Surrogate-model predictions for materials that may not exist (not simulated directly).

Na2CaThCl8 (space group P-1); ML-r²SCAN+rVV10; hole eff. mass: 4.9 m_e
WMoZn2Ca4N8 (space group Pmn2_1, No. 31), temperature: 300; ML-DFT-r2SCAN; lattice contribution to the thermal conductivity at 300 K (directional average, single isotope per element, r2SCAN + BTE): 7.0 W m-1 K-1
LaOF (space group R-3m, No. 166), oxygen self-interstitial (O_i); ML-r²SCAN with HSE06 band edges (remark: further charges may be stable); (0/1+) level relative to the valence band maximum: 0.94 eV
NiV3O (space group Cmcm, No. 63); ML-DFT-PBEsol; incompressibility: 231 GPa
Ta2Co on a Si(111) substrate, with interfacial In; ML-r²SCAN with HSE06 band edges (remark: this method failed a lab check); electron Schottky barrier: 0.53 eV
NbFeB (space group P-62m), (11-21) surface; an ML model of the study of adsorption in HSE06 (starting from r²SCAN's structures); ΔE_ads(OH) at the HSE06 level: -1.75 eV
Bi3Sc4Ge (space group Cmmm, No. 65); ML-r²SCAN+rVV10; predicted bandgap energy: 0.00 eV
Ag(111) on BeO(11−20) (wurtzite structure); ML-r²SCAN+rVV10 with HSE06 band edges; electron Schottky barrier: 4.98 eV
RuO2 on In2AsP(001); ML-DFT-r2SCAN; interfacial energy σ: -1.58 J/m2
YSbTe (space group Pnma, No. 62), bromine dopant on a tellurium site (Br_Te); ML-r²SCAN+rVV10 with HSE06 band edges (remark: further charges may be stable); (0/1+) level relative to the valence band maximum: 0.44 eV
RuMoZr3 (space group I4mm, No. 107); ML-r²SCAN+rVV10; predicted bandgap energy: 0.00 eV
Ba3Ge5Bi2Te9Au6S11 (space group P1, No. 1); ML-DFT-HSE06; ε_inf: 8.4